Surrogate-model predictions

surrogate r²SCAN+rVV10 run on Ni3C(10-14) [R-3c]/Ti(10-11) [P63/mmc] interface finished: work of separation = 5.6 J/m²
surrogate r²SCAN+rVV10 run on LaRh2(111) [Fd-3m]/Nb5N6(0001) [P63/mcm] interface finished: work of separation = 3.5 J/m²